ML-r2SCAN meta-GGA predicts that tetragonal YCaTaC3 (space group P42mc) has a Drude plasma frequency of 2.6 eV.
ML-r2SCAN meta-GGA predicts that TaFe6Ge (space group P4/mmm) has a Drude plasma frequency of 3.7 eV.
ML-r2SCAN meta-GGA predicts that orthorhombic Ti2ZrGe6 (space group C222) has a Drude plasma frequency of 4.8 eV.
ML-r2SCAN meta-GGA predicts that orthorhombic FeGeP6 (space group Ama2) has a Drude plasma frequency of 1.0 eV.
ML-r2SCAN meta-GGA predicts that cubic CaAu2In (space group Fm-3m) has a Drude plasma frequency of 7.2 eV.
ML-r2SCAN meta-GGA predicts that orthorhombic TiRu4Al5 (space group Cmmm) has a Drude plasma frequency of 3.8 eV.
ML-r2SCAN meta-GGA predicts that Sr2Sn (space group I4/mmm) has a Drude plasma frequency of 1.0 eV.
ML-r2SCAN meta-GGA gives hexagonal Hf5InSb3 (space group P63/mcm) a Drude plasma frequency of 2.6 eV.
ML-r²SCAN+rVV10 gives rhombohedral Y8VBi3Te4 (space group R-3m) a Drude plasma frequency of 1.9 eV.
ML-r2SCAN meta-GGA gives orthorhombic ScZnPtAg (space group Pmmm) a Drude plasma frequency of 5.6 eV.
ML-r2SCAN meta-GGA gives orthorhombic Ti4NbAl (space group Cmmm) a Drude plasma frequency of 2.7 eV.
ML-r2SCAN meta-GGA gives cubic CuMnCr4Te8 (space group F-43m) a Drude plasma frequency of 2.0 eV.
ML-r2SCAN meta-GGA predicts that orthorhombic Ti12MoSn3 (space group Pmmm) has a Drude plasma frequency of 1.9 eV.
ML-r2SCAN meta-GGA predicts that CoAg5Ir4 (space group P4/mmm) has a Drude plasma frequency of 5.4 eV.
ML-r2SCAN meta-GGA gives tetragonal Zr3RuAl4 (space group P4/mmm) a Drude plasma frequency of 3.8 eV.
ML-r2SCAN meta-GGA predicts that tetragonal LaAg4In6 (space group I-42m) has a Drude plasma frequency of 3.8 eV.
ML-r2SCAN meta-GGA predicts that orthorhombic Ba2NiPt2Co (space group Ibam) has a Drude plasma frequency of 2.2 eV.
ML-r²SCAN+U gives trigonal BaNdMn3Fe2O10 (space group P3) a Drude plasma frequency of 1.6 eV.
ML-r2SCAN meta-GGA gives orthorhombic Ti2Zn5Ge (space group Pbam) a Drude plasma frequency of 4.1 eV.
ML-r2SCAN meta-GGA gives tetragonal Mg3Pt12Bi (space group P4/mmm) a Drude plasma frequency of 3.7 eV.
ML-r2SCAN meta-GGA gives orthorhombic Ti6MnZn2Cu4Sn (space group Cccm) a Drude plasma frequency of 2.3 eV.
ML-r2SCAN meta-GGA gives orthorhombic ScZnAlSn (space group Pmmm) a Drude plasma frequency of 6.2 eV.
ML-r2SCAN meta-GGA gives monoclinic Ba3In8Al3 (space group C2/m) a Drude plasma frequency of 3.6 eV.
ML-r2SCAN meta-GGA predicts that monoclinic Ca8Pd2Bi (space group C2/m) has a Drude plasma frequency of 2.3 eV.
ML-r2SCAN meta-GGA predicts that tetragonal Ra2Ga4GeSi3 (space group P-4m2) has a Drude plasma frequency of 4.8 eV.
ML-r2SCAN meta-GGA predicts that rhombohedral Fe4Ni2GeAs (space group R3m) has a Drude plasma frequency of 4.4 eV.
ML-r2SCAN meta-GGA gives Sc2HfNb3Zn6 (space group C2/m) a Drude plasma frequency of 2.7 eV.
ML-r2SCAN meta-GGA gives tetragonal Ba2Mg3CdSn4 (space group P-4m2) a Drude plasma frequency of 4.0 eV.
ML-r2SCAN meta-GGA gives monoclinic SrLa4AlAg2 (space group P21/m) a Drude plasma frequency of 1.9 eV.
ML-r2SCAN meta-GGA gives NiIr (space group C2/m) a Drude plasma frequency of 4.9 eV.
ML-r2SCAN meta-GGA gives rhombohedral PtNi9In2 (space group R-3m) a Drude plasma frequency of 4.0 eV.
ML-r²SCAN, from the Fermi surface gives cubic Y3Ir4Ge13 (space group Pm-3n) a mean intraband plasma frequency of 2.2 eV.